compound	space group	theory	remark	result
amorphous Te-Se-As-Zr (24 at.% Se, 22 at.% As and 22 at.% Zr, balance Te)	-	ML-r2SCAN+rVV10	a learned potential made the glass	⟨CN⟩ 3.6
In3Mg10Na3	P-62m	ML-r²SCAN	-	volume-normalized absorption cross section of a small nanosphere in water (400–700 nm) 9.5 μm²/μm³
BF7V	P-1	ML-r2SCAN+U	-	predicted volumetric deformation potential of the energy gap 0.08 eV
BiSn2Te3Y6	C2/m	ML-r2SCAN+rVV10	-	maximum plasma energy ħω_p 3.15 eV